Estimates, from a fitted model

# ML-estimated refractive index; ML-estimated room-temperature thermal conductivity [W m⁻¹ K⁻¹]
Rb3MgGe2Br9: 2.00 0.38
orthorhombic O0.7N3.3H4 (#53): 1.56 2.4
ClMnNb4O13: 2.23 2.3
Be2F2GaKO3: 1.54 3.7
Ag2O2Sr: 2.27 1.4
F6H8N2Sn: 1.44 2.0
CdTa2O6 (cadmium metatantalate): 2.21 3.7
ClCsH4O4: 1.49 0.77